Surrogate-model predictions

When R-3m B6As(10-11) on P42/nmc HfO2(100) is calculated with ML-r2SCAN+rVV10, the interface separation energy is 1.34 J/m2.
When the TiAl (110) [P4/mmm]/PtSn2 (111) [Fm-3m] interface is calculated with ML-r2SCAN+rVV10, the interface separation energy is 1.89 J/m2.
We ran ML-r2SCAN+rVV10 on the AlInAs2 (100) [P-4m2] [zincblende (110)]/ZnGa2Te4 (100) [I-4] interface and found that its interface separation energy is 0.5 J/m2.
When Pnnm Ti2Se(110) on Fm-3m Ac(111) is calculated with ML-r2SCAN+rVV10, the interface separation energy is 2.15 J/m2.
When Fm-3m Pt(111) on F-43m HoAuSn(110) is calculated with ML-r2SCAN+rVV10 (remark: this method failed a lab check: work of separation), the interface separation energy is 3.61 J/m2.
When I-42m V3S(100) on P4/nmm NdOCl(001) is calculated with ML-r2SCAN+rVV10 (remark: this method failed a lab check: work of separation), the interface separation energy is 0.88 J/m2.
When Cmcm ZrSi2(010) on Cmcm Sr3Sn2O7(100) is calculated with ML-r2SCAN+rVV10 (remark: this method failed a lab check: work of separation), the interface separation energy is 1.18 J/m2.
We ran ML-r2SCAN+rVV10 on the YNi2 (110) [Fd-3m]/Ti2O (0001) [P-3m1] interface and found that its interface separation energy is 4.39 J/m2.